Machine-learning estimates, not calculations

Compound & Functional & Work of separation W_sep [J m-2] \\
\hline
P63/mmc Be(10-10) on P4/nmm InBi(001) & ML-estimated r2SCAN+rVV10 & 0.83 \\